Q: What does ML-r²SCAN+rVV10 give for NiIn2Se4 (I422)?
A: The Debye temperature from the mean phonon frequency is 267 K.

Task: estimate the ML-r²SCAN+rVV10 result for TlTaO3 (R-3).
Answer: Debye temperature from the mean phonon frequency 596 K

Task: estimate the ML-r²SCAN+rVV10 result for NbH3Zr2O2Cl2 (P-1).
Answer: Debye temperature from the mean phonon frequency 1046 K

Task: estimate the ML-r²SCAN+rVV10 result for SrCaTe2 (R-3m).
Answer: Debye temperature from the mean phonon frequency 214 K